Within ML-r2SCAN+rVV10 with HSE06 band edges, GdVO4(100) contacted by TmIn3(111) (remark: this method failed a lab check; 4f levels left out) is found to have an electron injection barrier of 0.4 eV.

Within ML-r2SCAN+rVV10 with HSE06 band edges, Sr3GeO(100) contacted by In(110) (remark: this method failed a lab check) is found to have an electron injection barrier of 0.6 eV.

Within ML-r2SCAN+rVV10 with HSE06 band edges, SrZn2As2(10-11) contacted by Y2BiO2(001) (remark: this method failed a lab check) is found to have an electron injection barrier of 0.4 eV.

Within ML-r2SCAN+rVV10 with HSE06 band edges, Im-3m Mo(110) on Pm-3m CsPbF3(100) (remark: this method failed a lab check) is found to have an electron injection barrier of 1.6 eV.

FeSi(100) contacted by NbB2(0001) was studied in ML-r2SCAN+rVV10 with HSE06 band edges (remark: this method failed a lab check), where its electron injection barrier equals 0.7 eV.

Within ML-r2SCAN+rVV10 with HSE06 band edges, Fm-3m Ag(100) on Fm-3m Li2S(110), fit 2 (remark: this method failed a lab check) is found to have an electron injection barrier of 1.7 eV.

BaMg2Sb2(0001) contacted by Cu3Sn(100) was studied in ML-r2SCAN+rVV10 with HSE06 band edges (remark: this method failed a lab check), where its electron injection barrier equals 0.6 eV.

GaAs(100) contacted by TiC(100) was studied in ML-r2SCAN+rVV10 with HSE06 band edges (remark: this method failed a lab check), where its electron injection barrier equals 1.1 eV.